Formula  Symmetry  Functional  Estimated band gap E$_{g}$ [eV]
hexagonal AlOF  No. 187  ML-GW (G0W0 from r²SCAN)  9.0
tetragonal CsAc$_{2}$GaS$_{5}$  No. 140  ML-HSE06  2.8
Cd3AsCl3  Pnma  ML-HSE06  2.5
monoclinic SnGeF$_{4}$  No. 4  ML-HSE06  4.8
triclinic ZnCr$_{2}$O$_{7}$  No. 2  ML-HSE06  3.7
PbAg8In7O15F  Cm  ML-HSE06  1.5
monoclinic Y$_{4}$Fe$_{2}$O$_{9}$  No. 14  ML-G0W0 with spin-orbit coupling  4.2
rhombohedral CaInF$_{3}$  No. 160  ML-HSE06  4.0
Cd3ZnTe4  I-42m  ML-HSEsol  1.7
monoclinic Na$_{3}$AlB$_{4}$O$_{9}$  No. 11  ML-HSE06  6.6
tetragonal KBa$_{2}$CrO$_{4}$  No. 123  ML-HSE06  2.6
monoclinic La$_{2}$YTa$_{2}$PaO$_{12}$  No. 15  ML-HSEsol  5.3
monoclinic Ti$_{4}$Zn$_{3}$Cd$_{3}$O$_{14}$  No. 5  ML-HSE06  4.0
triclinic AgSe$_{6}$Cl$_{2}$  No. 2  ML-HSE06  0.6
Ba3GdScS6  R-3c  ML-HSE06  3.1
triclinic SrHg$_{10}$TcSb$_{4}$S$_{8}$  No. 1  ML-HSE06  0.4